Estimated by a model fitted to DFT

At the ML-estimated r2SCAN level, the +1 state of Cl(i) in MoS2 (P63/mmc) (bulk 2H) shows a migration barrier of 1.21 eV.

According to estimated r2SCAN, Ru_C–V_C pair, q = 0 in 4H-SiC has a kinetic barrier to long-range diffusion of 4.68 eV.

At the ML-HSE06 level, the first-neighbour pair formed by the Co_i defect and one S atom in place of a host As atom in In0.5Ga0.5As, with In and Ga in alternate (001) planes (the real alloy is mostly random) shows a binding energy in the neutral charge state of -0.19 eV.

At the surrogate HSE06 level, Zr on the In site paired with interstitial Be in bixbyite In2O3 shows a pair binding energy for a Fermi level at mid-gap of -0.73 eV.